Pd alloyed with W (T = 750 K)
functional: ML-r2SCAN
Gibbs free energy of grain boundary segregation: -0.15 eV

amorphous gallium-selenium-sulfur (42 at.% Ga, 11 at.% Se and 47 at.% S)
functional: ML-r2SCAN
remark: a learned potential made the glass
static dielectric constant: 10.6

film of orthorhombic AuSn4(001) on trigonal Ho2O2Se(01-11)
functional: ML-r2SCAN+rVV10
remark: this method failed a lab check
work of separation W_sep: 0.55 J m⁻²

Pd5PbSb (P4/mmm, tetragonal)
functional: ML-r2SCAN
modulus of elasticity in shear: 36.9 GPa